Approximate values: calculated results with some random noise added.

Approximate DFT-r2SCAN | diffusion of interstitial Au in tetragonal SnO (+1 charge state) | upper bound on the 3D migration barrier | 3.09 eV
As for diffusion of interstitial P in orthorhombic Si2N2O (+1 charge state), the diffusion barrier in the (1 0 0) plane (upper limit) with approximate DFT-r2SCAN comes out at 2.6 eV.
In this work, the upper bound on the 3D migration barrier for diffusion of interstitial Sn in wurtzite GaN (+4 charge state) (remark: In r2SCAN a form with the displaced host atom further from the guest, or the host further rearranged, lies up to 0.5 eV below the lowest compact form) at the approximate DFT-r2SCAN level is 2.9 eV.
The approximate DFT-r2SCAN prediction for the diffusion barrier in the (2 0 -1) plane (upper limit) of diffusion of interstitial Cl in β-Ga2O3 (+1 charge state) is 1.66 eV.
